Surrogate-model predictions for materials that may not exist (not first-principles results)

Calculations on CsRbSnTe2 (#4) with ML-r2SCAN+rVV10, averaged at 300 K yield a ⟨mh*⟩ of 2.02 mₑ.